Estimated by a model fitted to DFT

{"compound": "silicon", "system": "C_i defect next to a vacancy left by a missing Si atom", "method": "ML-estimated HSE06", "binding energy (positive if they attract) (v_Si(0) + C_i(+1) → v_Si–C_i(+1)) [eV]": 3.17}
{"compound": "ferroelectric orthorhombic HfO2", "system": "Co at an interstitial site in the first coordination shell of the Fe-on-Hf substitution", "method": "surrogate HSE06", "complex binding energy, Fe_Hf(-1) + Co_i(+2) → Fe_Hf–Co_i(+1) [eV]": 0.98}
{"compound": "wurtzite ZnO", "space_group": "P63mc", "system": "single Ta atom replacing Zn with La substituting for Zn as its nearest neighbour", "method": "ML-HSE06", "binding energy (positive if they attract) (La_Zn(+1) + Ta_Zn(+3) → La_Zn–Ta_Zn(+4)) [eV]": -1.16}
{"compound": "monoclinic Ga2O3", "system": "Ti on Ga's site next to interstitial H", "method": "ML-predicted HSE06", "binding energy (attraction positive) for Ti_Ga(+1) + H_i(+1) → Ti_Ga–H_i(+2) [eV]": -0.39}
{"compound": "zinc-blende GaAs", "system": "F on As's site next to Sn on Ga's site", "method": "ML-predicted HSE06", "neutral-state association energy [eV]": 0.98}
{"compound": "wurtzite GaN", "space_group": "P63mc", "system": "Mn-on-Ga substitution next to substitutional Y on the Ga site", "method": "surrogate HSE06", "binding energy when E_F lies at the conduction band's bottom [eV]": 0.08}
{"compound": "monoclinic ZrO2", "system": "As on Zr's site next to Ba on Zr's site", "method": "ML-estimated HSE06", "energy gain upon As_Zr(+1) + Ba_Zr(+1) → As_Zr–Ba_Zr(+2) [eV]": 0.96}
{"compound": "h-BN", "space_group": "P63/mmc", "system": "nearest-neighbor pair of a H_i interstitial and P replacing a B atom", "method": "ML-HSE06", "complex binding energy with E_F at the conduction band's bottom [eV]": 0.58}
{"compound": "zircon-type HfSiO4", "system": "Te_O-Ti_Si complex", "method": "ML-predicted HSE06", "binding energy (positive if they attract) (Te_O(+4) + Ti_Si(+1) → Te_O–Ti_Si(+5)) [eV]": 1.58}
{"compound": "anatase TiO2", "space_group": "I41/amd", "system": "Co_i defect with H at an interstitial site as its nearest neighbour", "method": "ML-estimated HSE06", "binding energy (positive if they attract) (Co_i(+2) + H_i(+1) → Co_i–H_i(+3)) [eV]": -0.18}
{"compound": "Hf0.5Zr0.5O2 in hafnia's polar orthorhombic form, with Hf and Zr in alternate (001) planes", "system": "complex of cadmium on the zirconium site and a Sc_Zr substitution", "method": "ML-estimated HSE06", "pair binding energy for a Fermi level at the host's own trapped hole's level [eV]": 0.55}
{"compound": "4H-SiC", "system": "nearest-neighbor pair of Pd in place of one C atom and P on the Si site", "method": "ML-HSE06", "Fermi-level-dependent binding energy at mid-gap [eV]": 0.99}
{"compound": "MgO", "space_group": "Fm-3m", "system": "Sc substituting for Mg adjacent to Ca on the Mg sublattice", "method": "estimated HSE06", "neutral complex dissociation energy [eV]": 0.05}
{"compound": "alpha-Al2O3", "space_group": "R-3c", "system": "nearest-neighbor pair of a vacancy on the O site and a P_Al substitution", "method": "ML-predicted HSE06", "binding energy associated with P_Al(-3) + v_O(0) → P_Al–v_O(-3) [eV]": 2.64}
{"compound": "cubic Y2O3", "system": "complex of Sr substituting for Y and a vacancy on the O site", "method": "ML-estimated HSE06", "energy released by the reaction Sr_Y(-1) + v_O(0) → Sr_Y–v_O(-1) [eV]": 0.08}
{"compound": "alpha-Ge", "system": "substitutional Be on the Ge sublattice next to interstitial O", "method": "estimated HSE06", "binding energy evaluated at the conduction band's bottom [eV]": 0.45}
{"compound": "zinc-blende AlAs", "space_group": "F-43m", "system": "single Cu interstitial as a nearest neighbour of P at a site normally held by As", "method": "ML-estimated HSE06", "binding energy (positive if they attract) (between neutral defects) [eV]": 0.18}
{"compound": "alpha-SnO", "space_group": "P4/nmm", "system": "Mg-on-Sn substitution in the first coordination shell of the F_i defect", "method": "estimated HSE06", "binding energy of the neutral pair [eV]": 0.52}
{"compound": "rutile GeO2", "system": "substitutional W on the Ge sublattice paired with a Cu interstitial", "method": "surrogate HSE06", "pair binding energy at total charge +2 [eV]": 0.04}
{"compound": "zinc-blende InP", "space_group": "F-43m", "system": "complex of Be replacing an In atom and substitutional Te on the P sublattice", "method": "ML-predicted HSE06", "complex binding energy for total charge 0 [eV]": 0.64}
{"compound": "hexagonal La2O3", "system": "Ga_La-H_i pair", "method": "ML-predicted HSE06", "binding energy with pair and constituents neutral [eV]": 1.01}
{"compound": "rhombohedral perovskite LaAlO3", "system": "Ca on La's site next to Cd on Al's site", "method": "ML-HSE06", "binding energy evaluated at the conduction band's bottom [eV]": -0.06}
{"compound": "α-quartz SiO2", "space_group": "P3221", "system": "As on Si's site next to interstitial vanadium (V, which isn't a vacancy)", "method": "ML-predicted HSE", "complex binding energy (> 0 is attractive) for (As(Si)–vanadium(i))^2- from As(Si)^- + vanadium(i)^- [eV]": 0.83}
{"compound": "wurtzite BeO", "space_group": "P6_3mc", "system": "vanadium interstitial defect next to a fluorine-for-oxygen substitution", "method": "ML-HSE", "binding energy (positive if they attract) (F_O(+1) + vanadium_i(0) → F_O–vanadium_i(+1)) [eV]": 1.03}